Surrogate-model predictions

Within ML-DFT-HSE06, interstitial Cr next to interstitial Fe in wurtzite ZnO in P63mc is found to have a binding energy of the complex (positive if bound) for (Cr_i–Fe_i)^4+ formed from Cr_i^2+ + Fe_i^2+ of -1.27 eV.
Within surrogate DFT-HSE06, interstitial N adjacent to Sb on the B site in h-BN in P63/mmc, No. 194 is found to have a binding energy of the complex (positive if bound) for n-type limit, EF = Ec of 1.57 eV.
Within ML-DFT-HSE06, S on F's site next to interstitial H in CaF2 in Fm-3m is found to have a binding energy of the complex (positive if bound) for EF = Ev + Eg/2 of 2.74 eV.
Cl on the N site adjacent to C on the N site in wurtzite GaN was studied in ML-estimated DFT-HSE06, where its binding energy of the complex (positive if bound) for (C_N–Cl_N)^+ formed from C_N^- + Cl_N^2+ equals 1 eV.
P on Al's site next to interstitial N in wurtzite AlN in P63mc was studied in ML-estimated DFT-HSE06, where its binding energy of the complex (positive if bound) for (P_Al–N_i)^3- formed from P_Al^2- + N_i^- equals 1.98 eV.
Within ML-estimated DFT-HSE06, Ni in an interstitial position adjacent to P on the Se site in 2H-WSe2 in P63/mmc, No. 194 is found to have a binding energy of the complex (positive if bound) for (P_Se–Ni_i)^0 formed from P_Se^- + Ni_i^+ of 0.64 eV.
Within surrogate DFT-HSE06, N on Ge's site next to Zr on Ge's site in diamond-cubic Ge in Fd-3m is found to have a binding energy of the complex (positive if bound) for (N_Ge–Zr_Ge)^- formed from N_Ge^- + Zr_Ge^0 of 1.27 eV.
Si on the La site adjacent to P on the La site in A-La2O3 was studied in ML-predicted DFT-HSE06, where its binding energy of the complex (positive if bound) for (P_La–Si_La)^- formed from P_La^2- + Si_La^+ equals 0.85 eV.
W on the Hf site adjacent to I on the O site in baddeleyite-type HfO2 was studied in ML-estimated DFT-HSE06, where its binding energy of the complex (positive if bound) for (I_O–W_Hf)^0 formed from I_O^+ + W_Hf^- equals 1.4 eV.
Zr on the Ge site adjacent to Zn on the Ge site in rutile GeO2 was studied in estimated DFT-HSE06, where its binding energy of the complex (positive if bound) for (Zn_Ge–Zr_Ge)^+ formed from Zn_Ge^+ + Zr_Ge^0 equals 0.23 eV.
K in an interstitial position adjacent to Li on the Si site in α-quartz SiO2 was studied in ML-predicted DFT-HSE06, where its binding energy of the complex (positive if bound) for (Li_Si–K_i)^2- formed from Li_Si^3- + K_i^+ equals 3.51 eV.
Within surrogate DFT-HSE06, an O-on-Hf antisite defect adjacent to Be on the Zr site in ordered Hf0.5Zr0.5O2 in Pc, No. 7 (ordered alloy) is found to have a binding energy of the complex (positive if bound) for (Be_Zr–O_Hf)^4- formed from Be_Zr^2- + O_Hf^2- of 0.29 eV.
Within estimated DFT-HSE06, Y on the Ga site adjacent to Hf on the Ga site in zinc-blende GaAs is found to have a binding energy of the complex (positive if bound) for n-type limit, EF = Ec of 0.02 eV.
Within surrogate DFT-HSE06, Li on Ti's site next to Si on Ti's site in rutile TiO2 in P42/mnm is found to have a binding energy of the complex (positive if bound) for (Li_Ti–Si_Ti)^- formed from Li_Ti^- + Si_Ti^0 of 0.37 eV.
Within surrogate DFT-HSE06, F in an interstitial position adjacent to a Sb monovacancy in cubic GaSb is found to have a binding energy of the complex (positive if bound) for (V_Sb–F_i)^2- formed from V_Sb^- + F_i^- of 0.88 eV.
F on Si's site next to O on C's site in 4H-SiC in P63mc was studied in ML-estimated DFT-HSE06, where its binding energy of the complex (positive if bound) for (F_Si–O_C)^+ formed from F_Si^0 + O_C^+ equals 4 eV.